Surrogate-model predictions (not first-principles results):

According to ML-r2SCAN on a learned potential's paths, O migration by the vacancy mechanism in GaTaO4 (space group C2/m) (charge: -2, path: the easiest) has a migration barrier of 0.81 eV.
At the ML-r²SCAN level, the (Au_Cr + Cr_Au) defect complex in CrAu8 (space group I4/mmm) (charge: 0) shows an energy to exchange two nearby atoms of 0.11 eV.
According to ML-r2SCAN+rVV10 with HSE06 band edges, tetragonal YSi2(001) on top of rhombohedral RbLaS2(10-14) (remark: this method failed a lab check) has an electron barrier of 1.22 eV.
At the ML-r2SCAN+rVV10 level, Cs2PoO3 (space group P321) shows a formation energy of -1.48 eV/atom.